Approximate values: calculated results with some random noise added.

As for TiAl2 on F-terminated diamond(001) (remark: this method failed its lab check), the n-SBH with approximate r2SCAN with HSE06 band edges comes out at 1.5 eV.
Note on Sb_Si at the a-Mo0.33Si0.67/Si contact (plane 4, site 1, 4 Si neighbours, sample 2): electron Schottky barrier shift Δφ_Bn with approximate r2SCAN (Ansatz, on VASP's structure, spin orbit: False) is -0.58 eV.
If approximate HSE06 is used for a nearest-neighbor H_i–H_i pair in HfZrO4 (Pc, ordered mixed crystal), the resulting metastable (0/-) charge transition level below the CBM is 0.41 eV.
At the approximate r2SCAN level, the average segregation energy per defect for a Σ11(332) grain boundary in Mo with C in hole 1 is -2.15 eV.
Note that the approximate r2SCAN+rVV10 with HSE06 band edges conduction-band offset (Mo0.25W0.75Se2 minus PtSe2) for a Mo0.25W0.75Se2/PtSe2 heterobilayer is about 0.6 eV.
The short answer is that the approximate r2SCAN solute segregation energy ΔE_seg referenced to a bulk-like site in Ge for Be in place of Ge or Si at the interface of Ge on Si(110) (0.8×10¹⁴ per cm²) is 0.11 eV.
Within approximate r2SCAN with HSE06 band edges, the p-SBH for a Ba contact on AlN(000-1) (remark: this method failed its lab check) comes to 1.89 eV.
Approximate HSE06 E_bind for neutral defects (energy cost of separating the pair) for a nearest-neighbor Ga_Sn–Y_Sn pair in alpha-SnO (P4/nmm): about 1.52 eV.
The approximate HSE06 + SOC prediction for the electron Schottky barrier shift Δφ_Bn of the In dopant occupying void site 1, surrounded by 4 Ti and 5 Si atoms, in the film of amorphous-Ti0.50Si0.50-on-Si contact sample 23 is -0.33 eV.
